Machine-learning estimates, not calculations

Compound & Space group & System & Method & Result \\
\hline
rhombohedral YOF & - & interstitial W [+6] & ML-r2SCAN & diffusion barrier 2.74 eV \\
Si & Fd-3m & In migration by the vacancy mechanism, diamond-cubic, on Si's site, paired with a vacancy of Si, charge +1 & estimated HSE06 & activation energy for migration 2.11 eV \\
C & Fd-3m & Mo in interstitial configuration in the +1 charge state, diamond-cubic & estimated r2SCAN & migration barrier 3.05 eV \\
BN & - & K substituting B and migrating via a B vacancy with charge -5, zinc-blende & ML-estimated HSE06 & hopping barrier for long-range diffusion 3.52 eV \\
Al2O3 & - & Co interstitial carrying total charge 0, corundum & surrogate r2SCAN & migration barrier 1.76 eV \\
ZrSiO4 & - & Ge interstitial carrying total charge +4, zircon-type & ML-estimated HSE06 & migration barrier 1.07 eV \\
Y2O3 & Ia-3 & Mn hopping via vacancies, bixbyite, on Y's site, paired with a vacancy of Y, charge -2 & surrogate r2SCAN & activation energy for migration 2.53 eV \\
InP & - & interstitial W [+6], zinc-blende & surrogate HSE06 & migration enthalpy 2.77 eV \\
bixbyite Sc2O3 & - & interstitially diffusing Sb carrying total charge -1 & estimated HSE06 & migration energy 1.38 eV \\
LiTaO3 & R3c & Ge(i) in charge state -2, rhombohedral & ML-predicted r2SCAN & hopping barrier for long-range diffusion 0.87 eV \\
aluminum nitride & - & migration of the vanadium interstitial, q = +3 & ML-predicted r2SCAN & migration barrier 1.95 eV \\
zinc-blende GaSb & - & O interstitial in the -2 charge state & surrogate r2SCAN & migration enthalpy 1.64 eV \\
Cu & - & B_Cu with a neighbouring V_Cu, fcc & ML-r2SCAN & migration barrier 0.87 eV \\
SiC & F-43m & Cr interstitial [0], 3C & estimated HSE06 & migration enthalpy 3.28 eV \\
BeO & - & interstitial Ta atom [+3], wurtzite & ML-r2SCAN & activation energy for migration 2.28 eV \\
In2O3 & Ia-3 & P_O–V_O complex with charge +1, bixbyite & ML-estimated r2SCAN & rate-limiting migration barrier 2.31 eV \\
HfO2 & P21/c & migration of interstitial Ba, monoclinic, charge +2 & ML-estimated r2SCAN & migration barrier 2.21 eV \\
zircon-type hafnium orthosilicate & - & interstitial vanadium diffusion, net charge +5 & surrogate hybrid DFT (HSE06) & migration barrier 1.08 eV \\
SnO2 & P42/mnm & migration of interstitial N, rutile, charge -1 & surrogate r2SCAN & migration energy 1.53 eV \\
AlAs & F-43m, no. 216 & interstitial vanadium diffusion, zinc-blende, q = -1 & ML-estimated DFT-r2SCAN & migration barrier 1.26 eV \\
rutile TiO2 & - & interstitial Ba atom in the +2 charge state & estimated r2SCAN & kinetic barrier to long-range diffusion 1.83 eV \\
Si2N2O & - & interstitially diffusing Pd with charge +2, orthorhombic & ML-estimated HSE06 & activation energy for migration 0.54 eV \\
WSe2 & P63/mmc & Bi migration by the interstitial mechanism, bulk 2H, charge +1 & ML-estimated r2SCAN & kinetic barrier to long-range diffusion 1.58 eV \\
ZnTe & F-43m & interstitial Si atoms in charge state +2, zinc-blende & ML-predicted HSE06 & energy barrier for diffusion (excluding formation) 0.77 eV \\